Estimated by a model fitted to DFT

Crystal  Functional  Remark  Result
Mg(0001) on NbB(111) (CrB structure)  surrogate r2SCAN+rVV10  this method has passed no lab check, and failed one on pairs that react  reversible work per unit area to separate the interface into two free surfaces 2.5 J/m2
R-3c CaCO3(0001) on Pnnm OsP2(010)  surrogate r2SCAN+rVV10  -  work per unit area to separate the interface into two free surfaces 0.9 J/m2
Ni (111) on top of Nb-terminated Nb2AlC (0001) (211 MAX type)  surrogate r2SCAN+rVV10  this method has passed no lab check, and failed one on pairs that react  reversible work per unit area to separate the interface into two free surfaces 5.4 J/m2
P6/mmm TaB2(10-11) on P-6m2 LiPd(0001)  surrogate r2SCAN+rVV10  -  work per unit area to separate the interface into two free surfaces 2.8 J/m2
P4132 Mo3Al2C(100) on P-6m2 LiPd(0001)  surrogate r2SCAN+rVV10  -  work per unit area to separate the interface into two free surfaces 3.3 J/m2
rhombohedral KYS2 (10-14) with a hexagonal Zr5Si3 (10-11) overlayer  surrogate r2SCAN+rVV10  this method failed a lab check: work of separation  work per unit area to separate the interface into two free surfaces 1.3 J/m2
cubic Na2S (110) with a cubic Ta (110) overlayer  surrogate r2SCAN+rVV10  this method failed a lab check: work of separation  work per unit area to separate the interface into two free surfaces 1.3 J/m2
cubic Na (110) with a tetragonal In (110) overlayer  surrogate r2SCAN+rVV10  -  work per unit area to separate the interface into two free surfaces 1 J/m2
tetragonal LaOF (100) with a tetragonal InGaP2 (112) [zincblende (110)] overlayer  surrogate r2SCAN+rVV10  -  work per unit area to separate the interface into two free surfaces 1.3 J/m2
tetragonal AgInS2 (101) with a tetragonal TiSb2 (101) overlayer  surrogate r2SCAN+rVV10  this method failed a lab check: work of separation  work per unit area to separate the interface into two free surfaces 1.1 J/m2
cubic NbC (100) with a tetragonal Nb5Se4 (110) overlayer  surrogate r2SCAN+rVV10  -  work per unit area to separate the interface into two free surfaces 1.1 J/m2
tetragonal Mo5Si3 (100) with a cubic HoRh (110) overlayer  surrogate r2SCAN+rVV10  -  work per unit area to separate the interface into two free surfaces 3.5 J/m2
hexagonal Na3P (0001) with a cubic DyH2 (111) overlayer  surrogate r2SCAN+rVV10  this method failed a lab check: work of separation  work per unit area to separate the interface into two free surfaces 0.6 J/m2
cubic LaRu2 (110) with a cubic Au (110) overlayer  surrogate r2SCAN+rVV10  -  work per unit area to separate the interface into two free surfaces 3.1 J/m2
R-3c NdAlO3(01-12) on I-4 Cu2ZnSnS4(001)  surrogate r2SCAN+rVV10  -  work per unit area to separate the interface into two free surfaces 1.6 J/m2
RuAl (110) on top of La2SiO5 (−101) (X1 oxyorthosilicate type)  surrogate r2SCAN+rVV10  this method failed a lab check: a work of adhesion's change between two substrates  reversible work per unit area to separate the interface into two free surfaces 1.2 J/m2
cubic KH (110) with a rhombohedral LaCuO3 (10-14) overlayer  surrogate r2SCAN+rVV10  this method failed a lab check: work of separation  work per unit area to separate the interface into two free surfaces 1.1 J/m2
Pmmn TaNi3(010) on I4/mmm NbPd3(001)  surrogate r2SCAN+rVV10  -  work per unit area to separate the interface into two free surfaces 4.9 J/m2
orthorhombic Y3Ge5 (010) with an orthorhombic ScGe (111) overlayer  surrogate r2SCAN+rVV10  -  work per unit area to separate the interface into two free surfaces 1.6 J/m2
Cu3Au(111) on Hf-ended HfB2(0001) (aluminium diboride structure)  surrogate r2SCAN+rVV10  this method has passed no lab check, and failed one on pairs that react  reversible work per unit area to separate the interface into two free surfaces 4.2 J/m2
orthorhombic HfGe2 (010) with a tetragonal Hf3Si2 (110) overlayer  surrogate r2SCAN+rVV10  -  work per unit area to separate the interface into two free surfaces 4 J/m2
P63/mmc Zr(0001) on Pa-3 PtP2(110)  surrogate r2SCAN+rVV10  this method failed a lab check: work of separation  work per unit area to separate the interface into two free surfaces 4.1 J/m2
cubic Na3OCl (100) with a cubic V3Ge (100) overlayer  surrogate r2SCAN+rVV10  this method failed a lab check: work of separation  work per unit area to separate the interface into two free surfaces 1.9 J/m2
orthorhombic BaSiO3 (001) with a monoclinic Nb6C5 (021) overlayer  surrogate r2SCAN+rVV10  this method failed a lab check: work of separation  work per unit area to separate the interface into two free surfaces 1.6 J/m2